Learned estimates of DFT results for possibly hypothetical materials (not first-principles results)

We ran ML-r²SCAN + SOC on NaLi4AgI6O18 in Cc and found that its valence spin splitting coefficient α is 0.103 eV Å.
When Ac7 K8 O40 U8 Y1 in P2₁/c is calculated with ML-r²SCAN + SOC, the valence spin splitting coefficient α is 0.000 eV Å.